Estimates, from a fitted model

For each compound: ML-estimated band gap [eV]; ML-estimated Debye temperature θ_D [K]; ML-estimated modulus of rigidity [GPa]; ML-estimated heat of formation [eV atom⁻¹]
Sr4Sn2Te9 is 0.76 160 13 -1.12
KBa2VO4 is 1.87 285 31 -2.69
P2Pb2S3O2 is 2.60 199 17 -0.95
Nb6Sb3AsO25 is 3.58 450 60 -2.30
Cs3AsW3O13 is 3.47 251 25 -2.21
LaBaAgS3 is 2.67 244 27 -1.91
K1.8Rb0.2TiCu2S4 is 2.07 279 20 -1.18
SrH2ClO5 (space group P21) is 7.55 321 15 -1.29
Ho3CuSnS7 is 2.17 275 32 -1.64
Na2ZnSn0.68Si0.32O4 is 3.59 398 32 -2.09
Tl0.08Cu0.92InTe2.04 is 1.00 189 18 -0.33
Sb2Ge3SnSe8 is 1.00 205 20 -0.34
Er3AlS6 is 2.98 294 34 -2.09
Tm2Sc2Ag6Te6S3 is 0.77 185 20 -0.96
K3GdHgS4 is 2.54 192 13 -1.44
K2Na3GeAs3 is 1.22 233 13 -0.54
Ga4Se12SiSr4 is 2.72 224 20 -1.37
TbAg3Te3 is 0.60 159 16 -0.64
RbSrB5O9 (space group P21/c) is 4.47 400 26 -2.78
Ge0.55O2Sn0.45 is 4.02 617 110 -1.96
CsZnPS4 is 3.70 200 10 -0.95
K2Dy2Sb2Se9 is 1.40 179 14 -1.11
B0.25Nd0.75ClO is 5.21 317 36 -3.24
NaSmGeSe4 is 2.15 194 15 -1.23